Values estimated by a neural network for real and hypothetical materials (not first-principles results):

With ML-DFT (r2SCAN), we obtain for RuY on amorphous HfSiO4 with 2 O/nm² between them (remark: a learned potential made the glass; this method failed a lab check) an effective work function of the metal on the dielectric of 3.78 eV.

With ML-r2SCAN+rVV10 with HSE06 band edges, we obtain for an interstitial H atom in HfS₂ [#166] (remark: further charges may be stable) a (+/0) CTL above the VBM of 1.76 eV.

Calculations on Cs₁₀NaAgP₄ [#194] with ML-r2SCAN+rVV10 yield a conduction-band effective mass of 0.36 mₑ.

Calculations on an amorphous SiO₂–HfO₂ dielectric stack incorporating a layer of Mo–P–O with cation fractions of 50% Mo and 50% P with ML-DFT (r2SCAN) (remark: a learned potential made the glass; this method failed a lab check; the HfO2 is largely crystalline) yield a V_t shift of -0.358 V.

Calculations on amorphous Fe88Ge12 oxide with ML-r2SCAN with HSE06's shift (remark: a learned potential made the glass; this method failed a lab check) yield an estimated Tauc-plot optical bandgap of 3.86 eV.

Calculations on Li2CuPtTi2O8 [P212121] with ML-DFT (r2SCAN) yield an elastic shear modulus of 59 GPa.

With ML-DFT (r2SCAN), we obtain for Ta₀.₈₄Ge₀.₁₆O₂.₄₂ glass (remark: a learned potential made the glass) a static dielectric constant ε_0 of 16.4.

Calculations on Te3MoO12 [P-1] with ML-r2SCAN+rVV10 yield a hole eff. mass of 4.3 mₑ.

Calculations on Sc on Ca's site in Ca3SiO [Pnma] with an ML model of the study of a defect (r2SCAN, against HSE06's band edges) (remark: further charges may be stable) yield an E_form (mid-gap Fermi level, growth conditions favoring the defect) of 0.46 eV.

Calculations on Zn-site Li in BaZnSnSe₄ [#82] with ML-hybrid DFT (HSE06) (remark: further charges may be stable) yield a (0/-) CTL above the VBM of 0.37 eV.

Calculations on Sr(H₂PO₂)₂ [#2] with ML-r2SCAN and r2SCAN+rVV10 yield a static relative permittivity of 5.20.

Calculations on the ReB₂/β-Ga₂O₃(100) interface with ML-r2SCAN with HSE06 band edges (remark: this method failed a lab check) yield a φ_Bn of 0.17 eV.

Calculations on a (301) slab of LiPd₂Zn [#139] with ML-DFT (r2SCAN) yield an E_vac − E_F of 4.03 eV.

Calculations on the dilute limit of In doping in C [#194] with ML-r2SCAN+rVV10 yield a ΔH_sol (elemental solute reference) of 7.61 eV.

Calculations on Sc₃SbS₆ [#4] with ML-r2SCAN+rVV10 yield an elastic shear modulus of 31.3 GPa.

Calculations on an Au(111) contact on InAs(100) with ML-r2SCAN+rVV10 with HSE06 band edges (remark: this method failed a lab check) yield a φ_Bn of -0.11 eV.

Calculations on Nb₃In₂V [#113] with ML-DFT (r2SCAN) yield a bulk elastic modulus of 135 GPa.

Calculations on La-site Mg in La₂Cu₂O₂TeS [#99] (at the allowed chemical potentials that minimize its formation energy) with ML-r2SCAN with HSE06 band edges (remark: further charges may be stable) yield a ΔH_f (E_F = E_VBM + E_g/2) of 0.27 eV.

Calculations on Ba2Zr2TiO8 [I-42m] with ML-DFT (r2SCAN) yield a ΔH_f of -3.48 eV per atom.

Calculations on the Au₂Bi/4H-SiC(0001) interface with ML-r2SCAN with HSE06 band edges (remark: this method failed a lab check) yield a φ_Bn of 1.56 eV.

With ML-DFT (r2SCAN), we obtain for a (112̄2) slab of V [#191] an E_vac − E_F of 3.99 eV.

Calculations on Na7LaLu2Mg7N10 [P1] with ML-QSGW yield an estimated band gap E_g of 3.13 eV.

With ML-DFT (r2SCAN), we obtain for BaPdCd [Pnma] a room-temperature resistivity of 28.9 μΩ-cm.

Calculations on MgGaHfN3 [Cc] with ML-DFT (r2SCAN) yield a high-frequency dielectric constant ε_∞ of 5.36.

Calculations on Ba₂PbUO₆ [#14] with ML-DFT (r2SCAN) yield an elastic shear modulus of 34.5 GPa.

Calculations on Sr₂Ca₅Mg₅Co₂Rh₂ [#216] with ML-DFT (r2SCAN) yield an elastic shear modulus of 19.4 GPa.

With ML-r2SCAN with HSE06 band edges, we obtain for N-site C in HfO(NO₃)₂ [#71] (remark: further charges may be stable) a (+/0) CTL above the VBM of 1.15 eV.

Calculations on Ra₄MnTiO₈ [#65] with ML-r2SCAN+U+rVV10 yield a hole eff. mass of 2.13 mₑ.

With ML-r2SCAN+rVV10, we obtain for Li₂ZrBr₆ [#162] a conduction-band effective mass of 3.6 mₑ.

With ML-r2SCAN with HSE06's shift, we obtain for amorphous Ga56Zn24Zr20 oxide (remark: a learned potential made the glass; this method failed a lab check) an estimated Tauc-plot optical bandgap of 3.89 eV.

With ML-r2SCAN+rVV10, we obtain for YAl3C3 [P63mc] (temperature: 300) a r2SCAN-BTE orientationally averaged lattice thermal conductivity at 300 K in the isotopically pure limit of 16.5 W/m·K.

With ML-r2SCAN+rVV10, we obtain for Al₀.₅₅Y₀.₃₉P₀.₀₆O₁.₅₆ glass (remark: a learned potential made the glass) a modulus of elasticity of 118 GPa.